Estimates for ideal, clean interfaces

| formula | method | ideal work of separation [J m-2] |
|---|---|---|
| W₅Si₃ (100)/TmIn₃ (110) stack | ML-estimated r2SCAN+rVV10 | 2.48 |